Estimates for ideal, clean interfaces

crystal; theory; remark; work of separation [J/m²]
delafossite PtCoO₂(011̄2)/tetragonal Cu₂ZnGeS₄(001) stack; ML-estimated r2SCAN+rVV10; this method failed a lab check: work of separation; 0.76
cubic YZn(111)/orthorhombic SiSe₂(010) stack; ML-estimated r2SCAN+rVV10; this method failed a lab check: work of separation; 1.96
cubic ScS(100)/full-Heusler Co₂FeAl(100) stack; ML-estimated r2SCAN+rVV10; -; 2.26
Cmcm Pd3S(001) on P63/mmc MoS2(0001); ML-estimated r2SCAN+rVV10; this method failed a lab check: work of separation; 1.06
tetragonal CdAs₂(100)/monoclinic Ta₂O₅(100) stack; ML-estimated r2SCAN+rVV10; -; 0.64
NiAs-type RhTe(101̄0)/hexagonal V₂AlC(0001) stack; ML-estimated r2SCAN+rVV10; -; 3.62
CsCl-type PrMg(100)/hexagonal close-packed Os(101̄1) stack; ML-estimated r2SCAN+rVV10; -; 3.94
I-42d CuAlTe2(001) on Fd-3m ZnFe2O4(100); ML-estimated r2SCAN+rVV10; -; 2.12
Fm-3m Pd(110) on Pa-3 PdSb2(110); ML-estimated r2SCAN+rVV10; -; 3.42
cubic TmMg(100)/pyrite-type PdAs₂(100) stack; ML-estimated r2SCAN+rVV10; -; 3.17
face-centered cubic Rh(110)/rhombohedral Ni₃S₂(101̄1) stack; ML-estimated r2SCAN+rVV10; -; 2.97
Cu(111) on ZnF2(100) (rutile structure); ML-estimated r2SCAN+rVV10; this method has passed no lab check, and failed one on pairs that react; 0.47
hexagonal Tm(0001)/trigonal SnS₂(0001) stack; ML-estimated r2SCAN+rVV10; this method failed a lab check: work of separation; 3.72
cubic BaZrO₃(110)/cubic Lu₂Ti₂O₇(110) stack; ML-estimated r2SCAN+rVV10; -; 1.51
CaFe2O4-type SrY₂O₄(100)/cubic InP(110) stack; ML-estimated r2SCAN+rVV10; -; 0.54
bct In(101)/hexagonal NbAu₂(101̄1) stack; ML-estimated r2SCAN+rVV10; -; 2.2
AlF₃(011̄2) with a Sr(111) overlayer; ML-estimated r2SCAN+rVV10; this method failed a lab check: a work of adhesion's change between two substrates; 0.9
P6/mmm YB2(10-11) on R-3m NaTmS2(0001); ML-estimated r2SCAN+rVV10; this method failed a lab check: work of separation; 0.94
tetragonal NbAs(103)/monoclinic AlWO₄(201̄) stack; ML-estimated r2SCAN+rVV10; this method failed a lab check: work of separation; 0.64
Cu3Au-type HfIr₃(111)/hexagonal BeO(0001)A stack; ML-estimated r2SCAN+rVV10; this method failed a lab check: work of separation; 2.14
face-centered cubic Rh(110)/cubic HoTl(110) stack; ML-estimated r2SCAN+rVV10; -; 4.47
P4/mmm MnPd(110) on Pbcn Mo2C(010); ML-estimated r2SCAN+rVV10; -; 3.51
cubic Mo₃Si(110)/D0a Cu₃Al(100) stack; ML-estimated r2SCAN+rVV10; -; 4.08
cubic MgAg(110)/hexagonal MgB₂(101̄1) stack; ML-estimated r2SCAN+rVV10; -; 1.79